ML-r2SCAN predicts that one arsenic and one strontium atom with their lattice sites swapped in monoclinic SrAs$_{2}$O$_{4}$ in #5 (charge: 0) has an energy to exchange two nearby atoms of 2.8 eV.
ML-r²SCAN+U gives one aluminum and one mercury atom with their lattice sites swapped in monoclinic La$_{4}$Al$_{2}$Zn$_{3}$HgO$_{12}$ in #15 (charge: 0) an energy to exchange two nearby atoms of 3.2 eV.
ML-r2SCAN predicts that Ni and Ru on each other's sites in AlNiRuIr in P63/mmc (charge: 0) has an energy to exchange two nearby atoms of -0.2 eV.
ML-r2SCAN gives one yttrium and one tin atom with their lattice sites swapped in orthorhombic LaYGaSn in #38 (charge: 0) an energy to exchange two nearby atoms of 2.6 eV.
ML-r2SCAN gives one chlorine and one germanium atom with their lattice sites swapped in rhombohedral GeBrCl in #160 (charge: 0) an energy to exchange two nearby atoms of 2.1 eV.
ML-r2SCAN predicts that one germanium and one indium atom with their lattice sites swapped in cubic InGe$_{7}$ in #215 (charge: 0) has an energy to exchange two nearby atoms of -0.1 eV.
ML-r2SCAN gives Te and In on each other's sites in InAsTe in Pnma (charge: 0) an energy to exchange two nearby atoms of 2.1 eV.
ML-r²SCAN+rVV10 predicts that one arsenic and one oxygen atom with their lattice sites swapped in tetragonal B$_{3}$AsSeO$_{2}$ in #140 (charge: 0) has an energy to exchange two nearby atoms of 4.8 eV.
ML-r2SCAN predicts that Ta and La on each other's sites in La4TaSb3O16 in P21/c (charge: 0) has an energy to exchange two nearby atoms of 2.9 eV.
ML-r2SCAN gives one yttrium and one platinum atom with their lattice sites swapped in tetragonal Y$_{2}$ZrPt$_{2}$ in #127 (charge: 0) an energy to exchange two nearby atoms of 2.6 eV.
ML-r2SCAN predicts that one barium and one lutetium atom with their lattice sites swapped in cubic BaSrLuBiO$_{6}$ in #216 (charge: 0) has an energy to exchange two nearby atoms of 3.9 eV.
ML-r²SCAN+U predicts that La and Y on each other's sites in LaYO2(O2) in C2/m (charge: 0) has an energy to exchange two nearby atoms of 0.1 eV.
ML-r2SCAN gives one titanium and one zirconium atom with their lattice sites swapped in tetragonal Sr$_{4}$Zr$_{3}$TiO$_{12}$ in #107 (charge: 0) an energy to exchange two nearby atoms of -0.2 eV.
ML-r²SCAN+U predicts that Cr and Zr on each other's sites in CrZr15O32 in P1 (charge: 0) has an energy to exchange two nearby atoms of 1.3 eV.
ML-r2SCAN gives Al and Nb on each other's sites in Nb6Al5 in Ibam (charge: 0) an energy to exchange two nearby atoms of 1.0 eV.
ML-r2SCAN gives one vanadium and one germanium atom with their lattice sites swapped in orthorhombic ZrVGe$_{2}$ in #65 (charge: 0) an energy to exchange two nearby atoms of 2.4 eV.
ML-r2SCAN gives Ba and S on each other's sites in Ba4TaRuS6O2 in P63/mmc (charge: 0) an energy to exchange two nearby atoms of 6.1 eV.
ML-r²SCAN+rVV10 gives one palladium and one selenium atom with their lattice sites swapped in orthorhombic Ni$_{2}$PdSe$_{6}$ in #69 (charge: 0) an energy to exchange two nearby atoms of 1.7 eV.
ML-r2SCAN predicts that one titanium and one hafnium atom with their lattice sites swapped in tetragonal ordered Hf$_{0.75}$Ti$_{0.25}$O$_{2}$ in #121 (charge: 0) has an energy to exchange two nearby atoms of 0.4 eV.
ML-r2SCAN predicts that Ag and Ru on each other's sites in La8V3Ag2Ru6 in P-3m1 (charge: 0) has an energy to exchange two nearby atoms of 0.3 eV.
ML-r2SCAN gives one arsenic and one copper atom with their lattice sites swapped in tetragonal BaCu$_{2}$As$_{2}$ in #123 (charge: 0) an energy to exchange two nearby atoms of 1.8 eV.
ML-r2SCAN predicts that one phosphorus and one titanium atom with their lattice sites swapped in hexagonal titanium monophosphide (TiP) in #194 (charge: 0) has an energy to exchange two nearby atoms of 7.1 eV.
ML-r2SCAN predicts that Sc and Ti on each other's sites in Sc2TiO5 in Cmcm (charge: 0) has an energy to exchange two nearby atoms of 0.3 eV.
ML-r2SCAN gives one magnesium and one manganese atom with their lattice sites swapped in tetragonal MgMn$_{2}$Pt$_{9}$ in #123 (charge: 0) an energy to exchange two nearby atoms of 0.0 eV.